Properties predicted by machine learning for materials that may not exist

With ML-r²SCAN+rVV10 with HSE06 band edges, we obtain for Pt(111) on top of quartz-type SiO₂(0001) an electron barrier height of 3.51 eV.

With ML-r²SCAN+rVV10 with HSE06 band edges, we obtain for Ni(111) on top of Li₂SiO₃(100) an electron barrier height of 3.40 eV.

Calculations on AgMg(110) on top of PbF₂(110) with ML-r²SCAN+rVV10 with HSE06 band edges yield an electron barrier height of 1.65 eV.

With ML-r²SCAN+rVV10 with HSE06 band edges, we obtain for Pt(111) on top of NaCl(110) an electron barrier height of 3.46 eV.

Calculations on Rh(111) on top of ThO₂(111) with ML-r²SCAN+rVV10 with HSE06 band edges yield an electron barrier height of 2.88 eV.

With ML-r²SCAN+rVV10 with HSE06 band edges, we obtain for Sb(0001) on top of YAlO₃(100) an electron barrier height of 3.80 eV.

Calculations on Pt(111) on top of CuAlO₂(011̄2) with ML-r²SCAN+rVV10 with HSE06 band edges yield an electron barrier height of 2.21 eV.

Calculations on Pd(111) on top of rutile-type GeO₂(101) with ML-r²SCAN+rVV10 with HSE06 band edges yield an electron barrier height of 1.00 eV.

With ML-r²SCAN+rVV10 with HSE06 band edges, we obtain for Pb(111) on MgTiO3(10−14) (ilmenite structure) an electron barrier height of 0.94 eV.

With ML-r²SCAN+rVV10 with HSE06 band edges, we obtain for RuAl(110) on top of ScPO₄(100) an electron barrier height of 2.14 eV.

Calculations on Cu(111) on top of Sr-terminated SrHfO₃(101) with ML-r²SCAN+rVV10 with HSE06 band edges yield an electron barrier height of 2.64 eV.

Calculations on Al(111) on MgWO4(−111) (wolframite structure) with ML-r²SCAN+rVV10 with HSE06 band edges yield an electron barrier height of 0.48 eV.

Calculations on Be(0001) on top of LaAlO₃(101̄0) with ML-r²SCAN+rVV10 with HSE06 band edges yield an electron barrier height of 1.99 eV.

Calculations on TiN(001) on top of SrMoO₄(112) with ML-r²SCAN+rVV10 with HSE06 band edges yield an electron barrier height of 0.49 eV.

With ML-r²SCAN+rVV10 with HSE06 band edges, we obtain for V(110) on SnO2(110) (rutile structure) an electron barrier height of -0.49 eV.

With ML-r²SCAN+rVV10 with HSE06 band edges, we obtain for Sb(0001) on top of Sc₂O₃(110) an electron barrier height of 3.18 eV.

Calculations on CuPd(110) on MgAl2O4(001) (spinel structure) with ML-r²SCAN+rVV10 with HSE06 band edges yield an electron barrier height of 3.58 eV.

With ML-r²SCAN+rVV10 with HSE06 band edges, we obtain for Pt(001) on top of CeO₂(111) an electron barrier height of 0.96 eV.

Calculations on Ag(111) on LiTaO3(11−20) (lithium niobate structure) with ML-r²SCAN+rVV10 with HSE06 band edges yield an electron barrier height of 1.24 eV.

Calculations on Ni(001) on top of BaO(001) with ML-r²SCAN+rVV10 with HSE06 band edges yield an electron barrier height of 1.14 eV.

Calculations on Ag(111) on top of zinc blende-type SiC(110) with ML-r²SCAN+rVV10 with HSE06 band edges yield an electron barrier height of 0.56 eV.

With ML-r²SCAN+rVV10 with HSE06 band edges, we obtain for Pd(111) on top of zinc blende-type SiC(110) an electron barrier height of 0.89 eV.

With ML-r²SCAN+rVV10 with HSE06 band edges, we obtain for CuPd(110) on top of LiCl(001) an electron barrier height of 4.14 eV.

Calculations on Au(111) on SrO(110) (rock salt structure) with ML-r²SCAN+rVV10 with HSE06 band edges yield an electron barrier height of 2.49 eV.